1. Dy3Lu5 (P63/mcm, hexagonal): ML-r2SCAN optical reflectivity R at 550 nm 54 %
2. Sn3Nb7HfB2 (Pm-3m, cubic): ML-r2SCAN optical reflectivity R at 550 nm 51 %
3. PdIr2Ag (Ama2, orthorhombic): ML-r2SCAN optical reflectivity R at 550 nm 70 %
4. BaPd2Bi2 (I4/mmm): ML-r²SCAN+rVV10 optical reflectivity R at 550 nm 45 %
5. Pt3Pd4Ir9Bi16Ba8 (P4/mmm, tetragonal): ML-r²SCAN+rVV10 optical reflectivity R at 550 nm 46 %
6. RuNi3Si4 (P4/mmm, tetragonal): ML-r2SCAN optical reflectivity R at 550 nm 49 %
7. Zn5Cu4Pt4 (I4/m, tetragonal): ML-r2SCAN optical reflectivity R at 550 nm 62 %
8. GaIr2Co6 (P4mm, tetragonal): ML-r2SCAN optical reflectivity R at 550 nm 61 %
9. Ac2Sr6N (Fm-3m, cubic): ML-r2SCAN optical reflectivity R at 550 nm 53 %
10. Al8Pt3Zr3 (C2/m, monoclinic): ML-r2SCAN optical reflectivity R at 550 nm 52 %
11. Sc3TlSi4 (R-3m): ML-r2SCAN optical reflectivity R at 550 nm 53 %
12. Pt12Pd3Sn2Ni3Al4 (R3, rhombohedral): ML-r2SCAN optical reflectivity R at 550 nm 59 %